Formula & Space group & Theory & Highest phonon frequency [cm-1] \\
\hline
Rh$_{6}$PdPt & P4/mmm & ML-DFT-r2SCAN & 246 \\